AlF₃ (P4₂/mnm, #136) / ML-r2SCAN / cohesive energy: 5.41 eV/atom
AuSn₅ (P3̄m1, #164) / ML-r2SCAN / least unscreened plasma energy over polarisations: 6.75 eV
P₆H₄Cl₂CuBr₂ (P2₁/c, #14) / ML-r2SCAN+rVV10 shifted to the HSE06 gap / birefringence at 589 nm: 0.204
Ca2Pt7AlAs3 (I-4m2) / ML-r2SCAN / mean interband ε2 from 800 to 2500 nm: 35.3